According to ML-r2SCAN meta-GGA, largely disordered Al on amorphous ZrO2 (remark: a learned potential made the glass) has an unrelaxed W_sep of 2.26 J m⁻².

At the ML-r2SCAN meta-GGA level, Sr3Fe on a-SiO2 (remark: a learned potential made the glass) shows an unrelaxed W_sep of 2.81 J m⁻².

At the ML-r2SCAN meta-GGA level, crystalline CrNb on a-Al2O3 (remark: a learned potential made the glass) shows an unrelaxed W_sep of 3.16 J m⁻².

According to ML-r2SCAN meta-GGA, Hf3W on a-ZrO2 (remark: a learned potential made the glass) has an unrelaxed W_sep of 4.31 J m⁻².

At the ML-r2SCAN meta-GGA level, crystalline MoNb on a-HfO2 (remark: a learned potential made the glass) shows an unrelaxed W_sep of 2.57 J m⁻².

At the ML-r2SCAN meta-GGA level, largely disordered W3Ba on a-HfO2 (remark: a learned potential made the glass) shows an unrelaxed W_sep of 2.84 J m⁻².

According to ML-r2SCAN meta-GGA, WAl on amorphous ZrO2 with 7 O/nm² between them (remark: a learned potential made the glass) has an unrelaxed W_sep of 3.16 J m⁻².

At the ML-r2SCAN meta-GGA level, TcSi3 on a-HfO2 (remark: a learned potential made the glass) shows an unrelaxed W_sep of 1.76 J m⁻².

According to ML-r2SCAN meta-GGA, crystalline TaAlN2 on a-Al2O3, interfacial oxygen 7 nm⁻² (remark: a learned potential made the glass) has an unrelaxed W_sep of 4.27 J m⁻².

At the ML-r2SCAN meta-GGA level, PtZn on a-Al2O3 (remark: a learned potential made the glass) shows an unrelaxed W_sep of 1.25 J m⁻².

At the ML-r2SCAN meta-GGA level, MgSi on a-Al2O3 (remark: a learned potential made the glass) shows an unrelaxed W_sep of 1.98 J m⁻².

According to ML-r2SCAN meta-GGA, crystalline Nb3MoC4 on a-HfO2, interfacial oxygen 7 nm⁻² (remark: a learned potential made the glass) has an unrelaxed W_sep of 2.53 J m⁻².